Neural-network predictions for materials that may not exist:

## cubic C(111) with a KBiS2(10-14) overlayer, lattice match 4
ML-r2SCAN+rVV10 results
remark: this method failed a lab check
separation work: 2.18 J/m²

## ZnSnSb2(110) with a BaO2(001) overlayer
ML-r2SCAN+rVV10 results
remark: this method failed a lab check
separation work: 0.40 J/m²